{"compound": "CaPtGeIn", "space_group": "#63", "method": "ML-r2SCAN", "C66 [GPa]": 31.0}